However they are worded, all statements below give machine-learned estimates of the named method's results, not calculations or measurements. Some random noise has been added.

System: Ta at an interstitial site added to a single As3V defect in Ge; functional: ML-estimated DFT-HSE06; interstitial detachment energy (cost of moving the added interstitial far from the cluster, all species neutral): about 2.8 eV.
Here the E_b for neutral pair from neutral constituents (positive = bound) for the Zn-P pair (Zn(In)–P(O)) in bixbyite In2O3 (Ia-3) is given by ML-estimated DFT-HSE06 as 1.7 eV.
For the association energy (energy cost of separating the pair) for neutral pair from neutral constituents of a vacancy of O next to Se on O's site in tetragonal SrTiO3 (I4/mcm), ML-estimated DFT-HSE06 yields 1.0 eV.
Using ML-estimated DFT-r2SCAN, we find that the segregation energy (dopant energy at the best interface site minus that inside the semiconductor) for a substitutional S atom at the interface of Si (111) with an overlayer of ZrGe (FeB type) (remark: an idealized interface) is about -3.13 eV.
[ML-estimated DFT-HSE06] The binding energy (positive if they attract) (between neutral defects) for a defect pair of a hydrogen interstitial and a manganese dopant on a silicon site in zinc-blende Si0.5Ge0.5 (No. 216, chemically ordered alloy) is about 2.3 eV.
The ML-estimated DFT-HSE06 data give the binding energy (positive if they attract) (between neutral defects) for the Hf_{Zr}–Cl_{i} center in monoclinic ZrO2 (P2_1/c) as 0.74 eV.
ML-estimated DFT-HSE06 E$_b$ (energy released on pairing) for neutral defects for Br on As's site next to interstitial Nb in cubic BAs (F-43m): 1.3 eV.
Entry for a defect pair of a cadmium substitutional on silicon and hydrogen in an interstitial position (Cd$_{Si}$–H$_{i}$) in zinc-blende Si$_{0.5}$Ge$_{0.5}$ (F$\bar{4}$3m, ordered alloy phase): ML-estimated DFT-HSE06 binding energy for neutral defects (energy released on pairing) = 1.8 eV.
Entry for the Bi (0001)-on-Mo-terminated SrMoO3 (001) interface carrying a sheet density of 9.1e14 Cl atoms per cm² (remark: not checked against measurements): ML-estimated DFT-r2SCAN separation energy per unit area (after relaxation, impurity kept on the side that minimizes the energy) = 0.7 J m⁻².
For the Co interstitial at the buried interface of CoSi2-covered Ge (100) (remark: an idealized interface), the ML-estimated DFT-r2SCAN dopant segregation energy is -3.04 eV.
ML-estimated DFT-r2SCAN puts the dopant segregation energy (positive if the dopant prefers the semiconductor interior to every interface site) for Ta at an interstitial site at the interface that Si (110) forms with Pt3In (remark: an idealized interface) at -2.99 eV.
In this work, the association energy (positive means attraction) for neutral pair from neutral constituents for the Na-Al pair (Na(Si)–Al(Si)) in zinc-blende Si0.5Ge0.5 (F-43m, ordered alloy phase) at the ML-estimated DFT-HSE06 level is about 0.88 eV.
